Compound, Symmetry, Theory, Magnetisation [T]
IrGaAl4MnTi11, C2, ML-DFT-r2SCAN, 0.016
Ca6Co3ScO12, C2, ML-r2SCAN+U, 0.012